Machine-learning estimates, not calculations

estimated r²SCAN+rVV10 predicts that an AlSb(111)B [F-43m]/BaMg2P2(0001) [P-3m1] stack has a work of separation of 1.15 J/m².
estimated r²SCAN+rVV10 predicts that a Ni3Sn4(001) [C2/m]/LiGa(100) [Fd-3m] stack has a work of separation of 1.62 J/m².
estimated r²SCAN+rVV10 gives a CaSnO3(100) [Pnma]/NaLuS2(10-14) [R-3m] stack a work of separation of 1.1 J/m².
estimated r²SCAN+rVV10 predicts that Hf(0001) on B-ended TiB2(0001) (aluminium diboride structure) (remark: this method has passed no lab check, and failed one on pairs that react) has a work of separation of 7.87 J/m².
estimated r²SCAN+rVV10 predicts that a TbMg(100) [Pm-3m]/Nb2GaC(0001) [P63/mmc] stack has a work of separation of 3.3 J/m².
estimated r²SCAN+rVV10 predicts that a PtCoO2(0001) [R-3m]/MnF2(101) [P42/mnm] stack (remark: this method failed a lab check: work of separation) has a work of separation of 2.13 J/m².
estimated r²SCAN+rVV10 predicts that a RuB2(100) [Pmmn]/ZnSb(001) [Pbca] stack (remark: this method failed a lab check: work of separation) has a work of separation of 1.64 J/m².
estimated r²SCAN+rVV10 gives the KCl(110)–Ba(110) interface (remark: this method failed a lab check: a work of adhesion's change between two substrates) a work of separation of 0.41 J/m².
estimated r²SCAN+rVV10 gives a Ba3As2O8(01-12) [R-3m]/CaSnO3(10-14) [R-3] stack a work of separation of 1.11 J/m².
estimated r²SCAN+rVV10 gives a TaAs(103) [I41md]/Fe2B(101) [I4/mcm] stack a work of separation of 2.54 J/m².
estimated r²SCAN+rVV10 gives the brookite-type TiO2(001)–Pd(111) interface (remark: this method failed a lab check: a work of adhesion's change between two substrates) a work of separation of 1.16 J/m².
estimated r²SCAN+rVV10 predicts that a Cu3Au(100) [Pm-3m]/Nb5Ge3(110) [I4/mcm] stack has a work of separation of 3.63 J/m².
estimated r²SCAN+rVV10 gives a PtSn2(111) [Fm-3m]/SrCN2(01-12) [R-3m] stack (remark: this method failed a lab check: work of separation) a work of separation of 0.52 J/m².
estimated r²SCAN+rVV10 gives a PrPt2(100) [Fd-3m]/CoSi2(110) [Fm-3m] stack a work of separation of 3.41 J/m².
estimated r²SCAN+rVV10 predicts that a LiNbO2(0001) [P63/mmc]/CaCO3(0001) [R-3c] stack has a work of separation of 0.76 J/m².
estimated r²SCAN+rVV10 predicts that a Rh2P(111) [Fm-3m]/Ti5Si4(100) [P41212] stack has a work of separation of 3.9 J/m².
estimated r²SCAN+rVV10 gives the NiSi(011)–V(110) interface (remark: this method has passed no lab check, and failed one on pairs that react) a work of separation of 4.41 J/m².
estimated r²SCAN+rVV10 predicts that Cmcm VB(111) on P4/nmm NdOBr(001) (remark: this method failed a lab check: work of separation) has a work of separation of 0.41 J/m².
estimated r²SCAN+rVV10 predicts that the Al-ended V2AlC(0001)–Re(0001) interface (remark: this method has passed no lab check, and failed one on pairs that react) has a work of separation of 4.32 J/m².
estimated r²SCAN+rVV10 predicts that P-62m Yb3Si5(10-11) on I-42d AgInS2(101) (remark: this method failed a lab check: work of separation) has a work of separation of 1.73 J/m².
estimated r²SCAN+rVV10 predicts that the TiSi-ended Ti5Si3(0001)–Ni(111) interface (remark: this method has passed no lab check, and failed one on pairs that react) has a work of separation of 4.3 J/m².
estimated r²SCAN+rVV10 predicts that a Hf2Ge(211) [I4/mcm]/Ni(110) [Fm-3m] stack has a work of separation of 3.84 J/m².
estimated r²SCAN+rVV10 gives a ZnS(110) [F-43m]/SnTe(100) [Fm-3m] stack a work of separation of 0.28 J/m².
estimated r²SCAN+rVV10 predicts that a Cu3Sn(100) [Pmmn]/TiTe2(0001) [P-3m1] stack has a work of separation of 0.79 J/m².